Task: estimate the ML-DFT-r2SCAN result for TiIn3Al2 (space group Pm).
Answer: ħω_p (intraband, unscreened) 3.78 eV